To the reader: each result here is what a machine-learned model estimates the named functional would give, not a calculation or measurement. Some random noise has been added.

We report the estimated r2SCAN+rVV10 interfacial work of separation (both surfaces relaxed, impurity retained by the one that binds it more strongly) for the TiAl(101)-on-rock salt-structured LiCl(110) interface carrying 0.81 ML of manganese (remark: this method failed a lab check: a work of adhesion's change between two substrates) as 0.81 J/m².
The estimated r2SCAN+rVV10 result for the relaxed separation energy per unit area of the Mo(110)/ZrO2(210) (polar orthorhombic hafnia type) junction incorporating a sheet density of 7.8e14 chlorine atoms per cm² (remark: this method failed a lab check: a work of adhesion's change between two substrates) is about 0.53 J/m².
If you need the work of adhesion (energy per area to part the interface into relaxed surfaces, leaving the impurity where the energy is lower) for a layer of Al3Sc(111) on a substrate of rhombohedral trifluoride-structured AlF3(01-12) with an amount of carbon equivalent to 0.15 ML sandwiched between them (remark: this method failed a lab check: a work of adhesion's change between two substrates), estimated r2SCAN+rVV10 gives 0.8 J/m².
For a layer of CuPd(110) on a substrate of GeO2(110) (rutile type) with boron at an areal density of 5.6 nm^-2 sandwiched between them (remark: this method failed a lab check: a work of adhesion's change between two substrates), the relaxed work of adhesion expected from estimated r2SCAN+rVV10 is about 1.9 J/m².
We consider a film of Ca(001) on B-terminated aluminium diboride-structured ZrB2(0001) with an amount of oxygen equivalent to 2.00 ML at the interface (remark: this method has passed no lab check, and failed one on pairs that react), for which the estimated r2SCAN+rVV10 interfacial work of separation (both surfaces relaxed, impurity retained by the one that binds it more strongly) is 0.7 J/m².
Estimated r2SCAN+rVV10 puts the work of separation for Fe2P-structured Pd2Si(10-11) covered first with sulfur impurities at 1.0e15 cm⁻² and then with Sn(100) (remark: this method has passed no lab check, and failed one on pairs that react) at 1.3 J/m².
The value we adopt for the estimated r2SCAN+rVV10 relaxed work of separation (impurity left on the energetically preferred surface) of the Au(001)/rutile-structured IrO2(110) boundary decorated with sulfur at 0.78 monolayer coverage (remark: this method has passed no lab check, and failed one on pairs that react) is 0.8 J/m².
With the estimated r2SCAN functional, the relaxed work of separation (impurity left on the energetically preferred surface) for the Au(001)-on-CrB-structured VB(111) interface carrying 7.6e14 atoms/cm² of zirconium (remark: not checked against measurements) works out to 3.1 J/m².
